Machine-learning estimates, not calculations

{"formula": "wurtzite GaN", "sg": "P63mc", "case": "Cd on Ga's site next to Lu on Ga's site", "xc": "ML-HSE06", "defect-pair binding energy for Cd_Ga(0) + Lu_Ga(0) → Cd_Ga–Lu_Ga(0) [eV]": 0.05}